Neural-network predictions for materials that may not exist

Within ML-r2SCAN and HSE06, ErCu₃O₈Se₂Cl (Pmmn) is found to have an infrared intensity sum of 7554 km/mol. Within ML-r²SCAN, Y₄CaBaO₈ (Pmc2₁) is found to have a centre of the most intense infrared absorption band of 257 cm-1. Sn₃GaAl₄Ba₂ (P4̄m2) was studied in ML-r²SCAN, where its largest intraband plasma frequency equals 5.94 eV. Within ML-r²SCAN, In₄ZnMg₂Ca (R3̄m) is found to have a wavelength of the reflectance dip of 554 nm.